Rough figures, taken from calculations and perturbed at random.

Entry for diffusion of O-site S via O vacancies in La2O3 (P-3m1, #164, hexagonal, 2+ charge state): approximate r2SCAN meta-GGA migration energy in the (0 0 1) plane = about 1.57 eV.
The short answer is that the approximate r2SCAN meta-GGA migration energy in the (0 0 1) plane for Au_i migration in AlN (P6_3mc, #186, wurtzite, 1+ charge state) is about 1.4 eV.
Checked the approximate r2SCAN meta-GGA migration barrier for 3D diffusion for O_i migration in Si (Fd-3m, #227, diamond-cubic, neutral charge state) (remark: At the highest saddle the closed shell isn't the lowest electronic state) and got about 2.28 eV.
The approximate r2SCAN meta-GGA migration energy along [0 0 1] for Ca_i migration in SnO2 (P4_2/mnm, #136, rutile, 2+ charge state) is about 0.44 eV.
With the approximate r2SCAN meta-GGA functional, the migration energy along [0 0 1] for Ni_i migration in Si2N2O (Cmc2_1, #36, orthorhombic, 1+ charge state, unpaired electrons: 1) works out to 0.30 eV.
For F_i migration in GeO2 (P3_121, #152, α-quartz, 1+ charge state), approximate r2SCAN meta-GGA gives the migration energy along [0 0 1] as 1.29 eV.
Property: migration barrier for 3D diffusion; system: Ru_i migration in InP (F-43m, #216, zinc-blende, 1+ charge state, unpaired electrons: 3) (remark: The search reached its limit of time before it had tried every likely hop, so a lower path is likelier than usual); approximate HSE06 hybrid DFT value: 0.4 eV.
Question: For diffusion of Ta-site Mn via Ta vacancies in TaC (Fm-3m, #225, rock-salt) (remark: The lowest form has the vacancy as far from the guest as the definition allows, so they may repel, and be kept together only by the definition), what is the migration barrier for 3D diffusion in approximate r2SCAN meta-GGA? Answer: about 4.74 eV.
Based on approximate HSE06 hybrid DFT, the migration energy in the (0 0 1) plane for Co_i migration in AlN (P6_3mc, #186, wurtzite, 1+ charge state, unpaired electrons: 2) is estimated at about 1.20 eV.
The short answer is that the approximate HSE06 hybrid DFT migration energy along [0 1 0] for Cu_i migration in Ga2O3 (C2/m, #12, β-phase, 1+ charge state) is about 0.4 eV.
This section concerns Pd_i migration in ZnO (P6_3mc, #186, wurtzite, neutral charge state), whose migration barrier for 3D diffusion in approximate r2SCAN meta-GGA is about 0.85 eV.
The migration barrier for 3D diffusion obtained with approximate r2SCAN meta-GGA for diffusion of Ti-site Sr via Ti vacancies in TiO2 (P4_2/mnm, #136, rutile, 6- charge state) (remark: The guest and the vacancy have formal charges of one sign, so they may repel, and be kept together only by the definition) is about 2.1 eV.
The value we adopt for the approximate HSE06 hybrid DFT migration barrier for 3D diffusion of Ca migration by the vacancy mechanism in AlAs (F-43m, zinc-blende, on Al's site, paired with a vacancy of Al, charge -4) (remark: The guest and the vacancy have formal charges of one sign, so they may repel, and be kept together only by the definition; In r2SCAN a form with the empty site further from the guest, or the host further rearranged, lies up to 0.1 eV below the lowest compact form; The r2SCAN search in 216 sites also met a path whose top is at only about 1.5 eV) is about 2.0 eV.
[approximate HSE06 hybrid DFT] The migration energy in the (0 0 1) plane for diffusion of Si-site Te via Si vacancies in SiC (P6_3mc, #186, 4H, 1+ charge state, unpaired electrons: 1) is 5.9 eV.
Going by approximate r2SCAN meta-GGA, the migration barrier for 3D diffusion for Cr_i migration in BAs (F-43m, #216, zinc-blende, neutral charge state) (remark: At the highest saddle the closed shell isn't the lowest electronic state; If the spin changes on the way, to 4 unpaired electrons, the barrier in r2SCAN could be as low as 1.86 eV; If the spin changes on the way, to 4 unpaired electrons, the barrier in HSE06 could be as low as 1.51 eV; If the spin changes on the way, to 2 unpaired electrons, the barrier in r2SCAN in the smaller cell could be as low as 2.58 eV) should be 3.3 eV.
Applied to S migration by the vacancy mechanism in MgO (Fm-3m, rock-salt, on O's site, paired with a vacancy of O, charge 0), approximate r2SCAN meta-GGA gives the migration barrier for 3D diffusion as about 4.9 eV.
When vanadium migration by the interstitial mechanism in InP (F-43m, zinc-blende, charge +2, unpaired electrons: 3) is treated with approximate r2SCAN meta-GGA, the migration barrier for 3D diffusion is 1.1 eV.
